# ML estimates

ML-r²SCAN+rVV10 with HSE06 band edges predicts that a film of Al (001) on rhombohedral perovskite-structured LaAlO$_3$ (10−10) has a φ$_{Bn}$ of 1.31 eV. ML-r²SCAN+rVV10 with HSE06 band edges gives a film of Ni (111) on wurtzite-structured ZnO (11−20) a φ$_{Bn}$ of 0.20 eV. ML-r²SCAN+rVV10 with HSE06 band edges gives a film of W (110) on ZrO$_2$ (110) (polar orthorhombic hafnia type) a φ$_{Bn}$ of 1.67 eV. ML-r²SCAN+rVV10 with HSE06 band edges predicts that a film of Re (0001) on A-type sesquioxide-structured La$_2$O$_3$ (0001) has a φ$_{Bn}$ of 1.87 eV. ML-r²SCAN+rVV10 with HSE06 band edges gives RuAl(110) on La-ended La2SiO5(010) (X1 oxyorthosilicate structure) a φ$_{Bn}$ of 2.38 eV. ML-r²SCAN+rVV10 with HSE06 band edges predicts that a film of W (110) on Ga$_2$O$_3$ (11−20) (corundum type) has a φ$_{Bn}$ of 0.45 eV. ML-r²SCAN+rVV10 with HSE06 band edges predicts that a film of Pd (111) on SiC (110) (zinc blende type) has a φ$_{Bn}$ of 0.89 eV. ML-r²SCAN+rVV10 with HSE06 band edges gives a film of Pd (001) on rock salt-structured MgO (001) a φ$_{Bn}$ of 3.97 eV. ML-r²SCAN+rVV10 with HSE06 band edges predicts that a film of TiN (001) on scheelite-structured PbWO$_4$ (101) has a φ$_{Bn}$ of 0.84 eV. ML-r²SCAN+rVV10 with HSE06 band edges predicts that Pb(111) on Si3N4(10−10) (β-silicon nitride structure) has a φ$_{Bn}$ of 3.60 eV. ML-r²SCAN+rVV10 with HSE06 band edges predicts that a film of CoAl (110) on zircon-structured HfSiO$_4$ (100) has a φ$_{Bn}$ of 2.63 eV. ML-r²SCAN+rVV10 with HSE06 band edges gives a film of Ni (001) on rock salt-structured LiCl (110) a φ$_{Bn}$ of 3.52 eV. ML-r²SCAN+rVV10 with HSE06 band edges predicts that a film of AgMg (110) on BaO-terminated cubic perovskite-structured BaSnO$_3$ (001) has a φ$_{Bn}$ of -0.40 eV. ML-r²SCAN+rVV10 with HSE06 band edges gives a film of Mo (110) on Sn-terminated orthorhombic perovskite-structured SrSnO$_3$ (010) a φ$_{Bn}$ of 0.22 eV. ML-r²SCAN+rVV10 with HSE06 band edges gives Li(110) on LaScO3(010) (orthorhombic perovskite structure) a φ$_{Bn}$ of 1.60 eV. ML-r²SCAN+rVV10 with HSE06 band edges gives a film of RuAl (110) on ilmenite-structured MgTiO$_3$ (10−14) a φ$_{Bn}$ of 1.17 eV.